# Properties predicted by machine learning

Task: estimate the ML-HSE06 + spin-orbit coupling result for an InAs₀.₈₁₂₅Sb₀.₁₈₇₅/In₀.₁₂₅Ga₀.₈₇₅As₀.₃₇₅P₀.₆₂₅ heterostructure, pseudomorphic on GaAs(001) (remark: this method failed a lab check).
Answer: hole barrier from the first layer into the second 0.83 eV

Task: estimate the ML-HSE06 + spin-orbit coupling result for an In₀.₄₃₇₅Ga₀.₅₆₂₅As₀.₅₆₂₅P₀.₄₃₇₅/In₀.₄₃₇₅Al₀.₅₆₂₅As₀.₈₇₅Sb₀.₁₂₅ heterostructure, pseudomorphic on In₀.₃₇₅Ga₀.₆₂₅As(001) (remark: this method failed a lab check).
Answer: hole barrier from the first layer into the second -0.09 eV

Q: What does ML-HSE06 + spin-orbit coupling give for an AlAs/In₀.₇₅Al₀.₂₅As₀.₈₇₅Sb₀.₁₂₅ heterostructure, pseudomorphic on GaSb(001) (remark: this method failed a lab check)?
A: The hole barrier from the first layer into the second is -0.22 eV.

Q: What does ML-HSE06 + spin-orbit coupling give for a Hg₀.₁₂₅Mg₀.₈₇₅S/In₀.₂₅Al₀.₁₂₅Ga₀.₆₂₅As₀.₈₇₅Sb₀.₁₂₅ heterostructure, pseudomorphic on InP(001) (remark: this method failed a lab check)?
A: The hole barrier from the first layer into the second is -1.93 eV.

Task: estimate the ML-HSE06 + spin-orbit coupling result for an Al₀.₃₇₅Ga₀.₆₂₅As/ZnSe heterostructure, pseudomorphic on Ge(110) (remark: this method failed a lab check).
Answer: hole barrier from the first layer into the second 0.81 eV

Q: What does ML-HSE06 + spin-orbit coupling give for Al0.9375Ga0.0625As/In0.5625Ga0.4375As on InP(001) (remark: this method failed a lab check)?
A: The hole barrier from the first layer into the second is -0.37 eV.

Q: What does ML-HSE06 + spin-orbit coupling give for an In₀.₃₇₅Al₀.₆₂₅P/Si₀.₃₁₂₅Ge₀.₆₈₇₅ heterostructure, pseudomorphic on GaAs₀.₂₅P₀.₇₅(110) (remark: this method failed a lab check)?
A: The hole barrier from the first layer into the second is -1.15 eV.

Q: What does ML-HSE06 + spin-orbit coupling give for an AlAs/In₀.₆₂₅Al₀.₃₇₅As₀.₅₆₂₅P₀.₄₃₇₅ heterostructure, pseudomorphic on In₀.₅Al₀.₅As(001) (remark: this method failed a lab check)?
A: The hole barrier from the first layer into the second is -0.04 eV.

Q: What does ML-HSE06 + spin-orbit coupling give for an AlAs₀.₄₃₇₅P₀.₅₆₂₅/In₀.₃₁₂₅Al₀.₆₈₇₅As₀.₃₁₂₅P₀.₆₈₇₅ heterostructure, pseudomorphic on GaAs(001) (remark: this method failed a lab check)?
A: The hole barrier from the first layer into the second is -0.09 eV.

Task: estimate the ML-HSE06 + spin-orbit coupling result for a Sn/GaAs₀.₃₇₅P₀.₆₂₅ heterostructure, pseudomorphic on Si(001) (remark: this method failed a lab check).
Answer: hole barrier from the first layer into the second 0.98 eV

Q: What does ML-HSE06 + spin-orbit coupling give for In0.6875Ga0.3125As/In0.1875Al0.8125As0.5Sb0.5 on InAs(110) (remark: this method failed a lab check)?
A: The hole barrier from the first layer into the second is 0.01 eV.

Task: estimate the ML-HSE06 + spin-orbit coupling result for an In₀.₁₈₇₅Al₀.₈₁₂₅As₀.₈₁₂₅P₀.₁₈₇₅/AlAs₀.₆₈₇₅Sb₀.₃₁₂₅ heterostructure, pseudomorphic on InP(001) (remark: this method failed a lab check).
Answer: hole barrier from the first layer into the second -0.27 eV